Estimates, from a fitted model

Columns: ML-estimated Debye temperature θ_D [K]; ML-estimated bulk modulus [GPa]
RbMnGe2F11: 280 31.6
MgCd2P (Fm-3m): 260 56
FeTe2Pt2 (P2_1/m): 180 73
ScNiP (Pnma): 540 152
DyPt2Ge (Fm-3m): 250 152
Cr2AgBi3: 160 55
ZnInCuS3: 290 71
NaNi2As2: 260 62
Zr4Pd2Cr: 220 129
Pt2Cu0.7Sn0.3C: 230 198
CuMo3Se3: 220 49.0
CoTa5: 250 205
SrGd2Fe3Sb8: 240 71
Ce3AlInN: 250 74
Mg1.878Ga0.05As1.82Te4.64Pb0.613: 200 35.7
TaIrTe5 (Cmcm): 170 44.1